# Predictions of a model fitted to DFT for possibly hypothetical materials

## tetragonal Zr-Ni-Ga compound Zr$_{2}$NiGa$_{2}$ (P4$_{2}$/nbc)
ML-DFT-r2SCAN results
ω$_{p}$: 2.52 eV

## LaIr2Zn9 (I41/amd)
ML-DFT-r2SCAN results
ω$_{p}$: 3.06 eV

## orthorhombic BiGeSe$_{3}$ (Cmm2)
ML-r2SCAN+rVV10 results
ω$_{p}$: 2.47 eV

## rhombohedral LaMg$_{8}$Sb$_{6}$ (lanthanum magnesium antimonide) (R-3)
ML-r2SCAN+rVV10 results
ω$_{p}$: 2.09 eV

## orthorhombic Th$_{2}$ZrNi$_{4}$Ge$_{2}$Si$_{2}$ (Amm2)
ML-DFT-r2SCAN results
ω$_{p}$: 2.75 eV

## hexagonal Ho-Pt compound Ho$_{7}$Pt$_{3}$ (P6$_{3}$mc)
ML-DFT-r2SCAN results
ω$_{p}$: 1.73 eV

## tetragonal Sc$_{2}$CuTe$_{8}$ (scandium copper telluride) (P4/mmm)
ML-DFT-r2SCAN results
ω$_{p}$: 4.07 eV

## monoclinic La-Ni-Ag-Pd compound LaNiAg$_{3}$Pd (Pc)
ML-DFT-r2SCAN results
ω$_{p}$: 3.20 eV

## triclinic Ti$_{6}$IrC (titanium iridium carbide) (P-1)
ML-DFT-r2SCAN results
ω$_{p}$: 2.22 eV

## monoclinic Y-Ir-Al compound YIrAl$_{11}$ (C2/m)
ML-DFT-r2SCAN results
ω$_{p}$: 5.48 eV

## Y4SiTeS2 (P2/m)
ML-r2SCAN+rVV10 results
ω$_{p}$: 3.72 eV

## hexagonal GeNb$_{3}$S$_{6}$ (P6$_{3}$22)
ML-DFT-r2SCAN results
ω$_{p}$: 2.27 eV

## tetragonal Ti$_{3}$V$_{2}$Pt$_{2}$W$_{3}$Se$_{2}$ (I4/mmm)
ML-DFT-r2SCAN results
ω$_{p}$: 2.98 eV

## monoclinic Ca-Ir-Cu compound Ca$_{8}$Ir$_{2}$Cu (C2/m)
ML-DFT-r2SCAN results
ω$_{p}$: 2.43 eV

## monoclinic Au$_{2}$RuTe$_{3}$ (gold ruthenium telluride) (Pm)
ML-DFT-r2SCAN results
ω$_{p}$: 2.34 eV

## orthorhombic Mg-Ir-Ga compound MgIr$_{8}$Ga$_{2}$ (Immm)
ML-DFT-r2SCAN results
ω$_{p}$: 3.52 eV